Surrogate-model predictions

Formula	Functional	Remark	Work of separation [J/m²]
film of orthorhombic Cu3Al(021) on tetragonal TiAlN2(110) [rock salt (100)]	ML-r²SCAN+rVV10	-	1.61
Pbam Ti9Se2(010) on Fm-3m ScSe(100)	ML-r²SCAN+rVV10	-	1.17
Fm-3m Ca(111) on R-3m Ba3V2O8(0001)	ML-r²SCAN+rVV10	this method failed a lab check: work of separation	0.71
film of tetragonal CdSnP2(110) on tetragonal ZnGeAs2(101)	ML-r²SCAN+rVV10	-	0.96